Throughout this document, values are a machine-learned model's estimates of what the named functional would produce, not calculations or measurements. Some random noise has been added.

For the ErSi (CrB type)/SiGe(001) interface with Mn at an interstitial site (remark: an idealized interface), ML-predicted r2SCAN gives the minimum segregation energy (interface minus semiconductor interior, at the most favourable site) as -1.8 eV.
Using ML-predicted r2SCAN, we find that the interfacial dopant segregation energy for a single F interstitial at the interface of CoSi on Si(111) (remark: an idealized interface) is -1.9 eV.
System: substitutional Ga at the interface between HfSn (relaxed from COD 2310242) and SiGe(110) (remark: an idealized interface); functional: ML-predicted r2SCAN; segregation energy per dopant atom: -0.8 eV.
For a single Na interstitial at an interface site in the HfGa2/Ge(001) stack (remark: an idealized interface), ML-predicted r2SCAN gives the segregation energy (best interface site versus semiconductor bulk, negative values favour pile-up) as -1.0 eV.
Entry for the Sc/Si(001) heterointerface hosting a substitutional N atom (remark: an idealized interface): ML-predicted r2SCAN segregation energy (energy change on moving the dopant from inside the semiconductor to its most stable interface site) = -3.6 eV.
With the ML-predicted r2SCAN functional, the segregation energy (best interface site versus semiconductor bulk, negative values favour pile-up) for C occupying one Si site at the interface of Si(001) with an overlayer of Bi (remark: an idealized interface) works out to -0.3 eV.
The predicted interface segregation energy for Sc3Si5 on Si(001) with the Nb interstitial at the interface (remark: an idealized interface), using ML-predicted r2SCAN, is about -2.0 eV.
When an interface between ZrVSi and Si(001) containing one Ni atom in an interstitial position (remark: an idealized interface) is treated with ML-predicted r2SCAN, the solute segregation energy (energy with the dopant at its preferred interface site less that with it in the semiconductor) is -1.1 eV.
